Machine-learning estimates, not calculations

According to ML-estimated r²SCAN+rVV10, a ScAl₃(110)/RbHgF₃(110) junction (remark: this method failed a lab check: work of separation) has a work of separation per unit area of 2.8 J/m^2.

According to ML-estimated r²SCAN+rVV10, Pm-3m Ni3Si(110) on Pnma Sn2S3(001) (remark: this method failed a lab check: work of separation) has a work of separation per unit area of 2.2 J/m^2.

According to ML-estimated r²SCAN+rVV10, Fm-3m ScB12(110) on P6/mmm ScB2(11-20) has a work of separation per unit area of 4.5 J/m^2.

According to ML-estimated r²SCAN+rVV10, an IrGe(011)/Bi₂Se₃(0001) junction (remark: this method failed a lab check: work of separation) has a work of separation per unit area of 0.6 J/m^2.

According to ML-estimated r²SCAN+rVV10, Fm-3m NbN(100) on Fd-3m Y2Ti2O7(100) (remark: this method failed a lab check: work of separation) has a work of separation per unit area of 1.5 J/m^2.

According to ML-estimated r²SCAN+rVV10, a TiIr₃(100)/ZrAl₃(001) junction has a work of separation per unit area of 6.9 J/m^2.

At the ML-estimated r²SCAN+rVV10 level, an Y₂BiO₂(001)/δ-NbN(100) junction shows a work of separation per unit area of 1.6 J/m^2.

According to ML-estimated r²SCAN+rVV10, Pnma GdScO3(001) on Pnnm RuP2(001) has a work of separation per unit area of 1.8 J/m^2.

According to ML-estimated r²SCAN+rVV10, a ZnCl₂(110)/CsAgO(100) junction has a work of separation per unit area of 0.9 J/m^2.

According to ML-estimated r²SCAN+rVV10, a MgB₂(101̄0)/Nb₂AlC(0001) junction has a work of separation per unit area of 5.5 J/m^2.

According to ML-estimated r²SCAN+rVV10, a V₃Ge(100)/hexagonal Co(0001) junction has a work of separation per unit area of 4.3 J/m^2.

According to ML-estimated r²SCAN+rVV10, Pnma GeS(001) on P63/mmc SrIn2P2(0001) has a work of separation per unit area of 0.9 J/m^2.

At the ML-estimated r²SCAN+rVV10 level, a MnPt(101)/BaAg₅(101̄0) junction shows a work of separation per unit area of 2.2 J/m^2.

According to ML-estimated r²SCAN+rVV10, a Zr₃Si(100)/CsPbF₃(100) junction (remark: this method failed a lab check: work of separation) has a work of separation per unit area of 1.7 J/m^2.

According to ML-estimated r²SCAN+rVV10, an AgGaS₂(101)/CuCrO₂(011̄2) junction has a work of separation per unit area of 1.2 J/m^2.

According to ML-estimated r²SCAN+rVV10, a LaGa₂(0001)/TaIr₃(100) junction has a work of separation per unit area of 4 J/m^2.

According to ML-estimated r²SCAN+rVV10, an AgScO₂(0001)/Si(100) junction has a work of separation per unit area of 2 J/m^2.

At the ML-estimated r²SCAN+rVV10 level, Pm-3m FeNi3(100) on P63/mmc VP(10-10) shows a work of separation per unit area of 3.7 J/m^2.

According to ML-estimated r²SCAN+rVV10, a Zr₂InN(101̄0)/cubic La(111) junction has a work of separation per unit area of 1.7 J/m^2.

According to ML-estimated r²SCAN+rVV10, an AlInAs₂(100) [zincblende (110)]/RuSi(110) junction has a work of separation per unit area of 2 J/m^2.

At the ML-estimated r²SCAN+rVV10 level, a NbAu₂(101̄1)/Co₂B(110) junction shows a work of separation per unit area of 4.3 J/m^2.

According to ML-estimated r²SCAN+rVV10, a TiS₃(001)/AlF₃(011̄2) junction has a work of separation per unit area of 0.2 J/m^2.